Machine-learning estimates, not calculations

crystal; theory; remark; result
AgSbF6 (100) on top of BaCl2 (100); estimated r²SCAN+rVV10; -; interface separation energy 0.45 J/m²
CoPt (001) on top of PrPt2 (110); estimated r²SCAN+rVV10; -; interface separation energy 4.1 J/m²
P6/mmm VB2(10-11) on Im-3m W(110); estimated r²SCAN+rVV10; -; interface separation energy 4.7 J/m²
BaAg2 (011) on top of Hf2Te (001); estimated r²SCAN+rVV10; -; interface separation energy 0.96 J/m²
P63/mmc Cd(0001) on P4/mbm Hf3Si2(111); estimated r²SCAN+rVV10; -; interface separation energy 2.14 J/m²
Rb2P3 (111) on top of Ag3AsS3 (11-20); estimated r²SCAN+rVV10; -; interface separation energy 0.81 J/m²
V2AlC (0001) on top of Ca (110); estimated r²SCAN+rVV10; -; interface separation energy 2.04 J/m²
MgAg (100) on top of Ti6O (10-10); estimated r²SCAN+rVV10; -; interface separation energy 2.86 J/m²
Ag3Sn (001) on top of MgTa2O6 (100); estimated r²SCAN+rVV10; this method failed a lab check: work of separation; interface separation energy 0.47 J/m²
ZrB2 (10-11) on top of VIr3 (111); estimated r²SCAN+rVV10; -; interface separation energy 4.79 J/m²
CoGe2 (201) on top of Zn2PN3 (100); estimated r²SCAN+rVV10; this method failed a lab check: work of separation; interface separation energy 1.23 J/m²
RuTe2 (110) on top of SrO (100); estimated r²SCAN+rVV10; -; interface separation energy 0.48 J/m²
Cmmm Ta5B6(010) on 4H SiC(10-10); estimated r²SCAN+rVV10; this method failed a lab check: work of separation; interface separation energy 3.68 J/m²
I41/amd GdVO4(100) on P3121 BiPO4(10-10); estimated r²SCAN+rVV10; -; interface separation energy 1.35 J/m²
rhombohedral MoS2 (0001) on top of RbLuO2 (10-14); estimated r²SCAN+rVV10; -; interface separation energy 0.46 J/m²
GaAs (110) on top of KMgF3 (110); estimated r²SCAN+rVV10; -; interface separation energy 0.77 J/m²
SrTl (100) on top of ScSb (100); estimated r²SCAN+rVV10; -; interface separation energy 1.22 J/m²
Pm-3m Ca3SnO(100) on P42/ncm AuI(001); estimated r²SCAN+rVV10; -; interface separation energy 0.95 J/m²
Ag (110) on top of KErS2 (0001); estimated r²SCAN+rVV10; this method failed a lab check: work of separation; interface separation energy 0.33 J/m²
VN (100) on top of BiOI (001); estimated r²SCAN+rVV10; this method failed a lab check: work of separation; interface separation energy 0.53 J/m²
Pm-3m NbRh3(110) on Pm-3m PbTiO3(100); estimated r²SCAN+rVV10; this method failed a lab check: work of separation; interface separation energy 2.51 J/m²
TiH2 (101) on top of Fe (110); estimated r²SCAN+rVV10; -; interface separation energy 3.71 J/m²
4H-type SiC (11−20)/Ce (111) interface; estimated r²SCAN+rVV10; this method failed its lab check; work of interfacial separation per unit area 3.17 J/m²
FeNi3 (100) on top of Ba2ZnBi2 (010); estimated r²SCAN+rVV10; this method failed a lab check: work of separation; interface separation energy 1.69 J/m²
Nb3Te (100) on top of YTaO4 (001); estimated r²SCAN+rVV10; this method failed a lab check: work of separation; interface separation energy 1.68 J/m²
CrO2 (100) on top of TaRu (101); estimated r²SCAN+rVV10; -; interface separation energy 3.7 J/m²
Pm-3m Ti3AlN(100) on Pnma ThS2(100); estimated r²SCAN+rVV10; this method failed a lab check: work of separation; interface separation energy 2.26 J/m²
Pnma Ni2Si(001) on P-6m2 MoC(10-10); estimated r²SCAN+rVV10; -; interface separation energy 4.21 J/m²
NaF (001)/Na (110) interface; estimated r²SCAN+rVV10; this method failed a lab check: a work of adhesion's change between two substrates; work of interfacial separation per unit area 0.22 J/m²
BaNb4O6 (100) on top of Ba2ZnN2 (001); estimated r²SCAN+rVV10; this method failed a lab check: work of separation; interface separation energy 2.75 J/m²
Bi (01-12) on top of BaCu2S2 (001); estimated r²SCAN+rVV10; this method failed a lab check: work of separation; interface separation energy 0.84 J/m²
NbGe2 (0001) on top of SrMg2As2 (0001); estimated r²SCAN+rVV10; this method failed a lab check: work of separation; interface separation energy 1.22 J/m²